Machine-learning estimates, not calculations

Crystal	Symmetry	Case	Method	Remark	Result
C	Fd-3m	vanadium (V, which isn't a vacancy) on C's site next to interstitial C	surrogate DFT-HSE06	shallow levels aren't counted	transition level above valence band (-1/-2) 4.99 eV
AlN	-	defect pair of Ga on the N site and a vacant Al site	ML-DFT-HSE06	shallow levels aren't counted	transition level above valence band (+1/0) 2.61 eV